1. Rh2Ni3AuSi4 [P-4m2]: ML-DFT (r2SCAN) ε2 at 2 eV excluding the intraband (Drude) term 16.4
2. triclinic La6Y4Ti6Ag10Ge9Pt5 [P1, triclinic]: ML-DFT (r2SCAN) calculated density 8.29 g cm⁻³
3. orthorhombic InGaSeS2 [Cmc2_1, orthorhombic]: ML-r2SCAN+rVV10 energy separation to the next conduction band 0.47 eV
4. triclinic BaLaBiMoO6 [P1, triclinic]: ML-r2SCAN+U and HSE06 infrared intensity IIR of the strongest IR-active phonon 1559 km/mol